# Predictions of a model fitted to DFT for real and hypothetical materials

Calculations on CsRb6O in C2/c with ML-r²SCAN yield a modulus of rigidity (G) of 3.60 GPa.
Calculations on B33Fe59Ga8 metallic glass with ML-r²SCAN (remark: a learned potential made the glass; the modulus is about 15% above a fully relaxed glass's) yield an E of 194 GPa.
With ML-HSE06 + spin-orbit coupling, we obtain for the InGaAs (87.5% In)/GaAsSb (87.5% Sb) heterojunction (substrate: In0.375Ga0.625As(001)) (remark: this method failed a lab check) a VBM of In0.875Ga0.125As relative to GaAs0.125Sb0.875 of -0.65 eV.
Calculations on a-Si0.1Te0.2Se0.7 with ML-HSE (remark: a learned potential made the glass) yield a predicted band gap (tail states excluded) of 1.87 eV.
Calculations on MoMnB2 in Pmc2_1 with ML-r²SCAN yield a bulk modulus K of 263 GPa.
Calculations on a-La2O3-MgO-SiO2 (38.9 mol% La2O3 and 18.1 mol% SiO2, balance MgO) with ML-HSE (remark: a learned potential made the glass) yield a predicted electronic gap counting tail states of 4.96 eV.
With ML-HSE, we obtain for F on Se's site in MoSeS in P-6m2 (remark: further charges may be stable) an E(1+/0) - E_VBM of 0.71 eV.
Calculations on a cubic Au(111)/cubic NaCl(100) stack, lattice match 2 with ML-r2SCAN+rVV10 with HSE06 band edges (remark: this method failed a lab check) yield an n-type barrier height of 3.60 eV.
With ML-r2SCAN, quasi-harmonic to first order, we obtain for CuOs15Si16 in R3 a r2SCAN-calculated average linear thermal expansivity at room temperature of 4.1 ×10⁻⁶ K⁻¹.
With ML-r²SCAN, we obtain for Zn4Cr2Lu in I4/mmm a plasma frequency ωp of 2.48 eV.
Calculations on the (11-22) surface of Sm2GaFe3Au4 in P-6m2 with ML-r²SCAN yield a γ_surf of 1.19 J/m^2.
With ML-r2SCAN and HSE06, we obtain for LaTlO3 in P3m1 a high-frequency relative permittivity of 4.74.
With ML-r2SCAN+rVV10, we obtain for Sn5In5Sr3Ba2 in P4mm a modulus of rigidity (G) of 17.5 GPa.
With ML-r2SCAN+rVV10 with HSE06 band edges, we obtain for orthorhombic MgNb2O6(100) deposited on cubic SrMnO3(100) a VBM of MgNb2O6 relative to SrMnO3 of -1.08 eV.
Calculations on a neutral W vacancy in NbWC in P3m1 (W-rich) with ML-r²SCAN yield a formation enthalpy of 2.60 eV.
Calculations on GaNiSb in R-3m with ML-r²SCAN yield a resistivity ρ at 300 K of 14.6 μΩ cm.